Within ML-DFT-r2SCAN, Ta2NbRh9 (space group P4/mmm) is found to have a predicted energy band gap of 0.0 eV.
Within ML-DFT-r2SCAN, Tm11Fe20SbO48 (space group F222) (remark: 4f levels left out) is found to have a predicted energy band gap of 0.7 eV.
Within ML-DFT-r2SCAN, amorphous La48Hf41Pb11 oxide (remark: a learned potential made the glass) is found to have a low-frequency dielectric constant of 23.
amorphous Zn62Se24W14 oxide was studied in ML-r2SCAN+rVV10 (remark: a learned potential made the glass), where its density (d) equals 5.5 g cm⁻³.
Within ML-DFT-r2SCAN, amorphous Si44Ta38Co18 oxide (remark: a learned potential made the glass) is found to have a low-frequency dielectric constant of 9.
Within ML-r2SCAN+rVV10, ScZr5ZnSb(010) (space group Pmm2) is found to have a workfunction of 3.6 eV.
MnIr3(10-10) (space group P63/mmc) was studied in ML-DFT-r2SCAN, where its workfunction equals 5.0 eV.
ZnRh6As4 (space group R32) was studied in ML-DFT-r2SCAN (remark: without LO-TO splitting), where its highest optical phonon frequency at Γ equals 269 1/cm.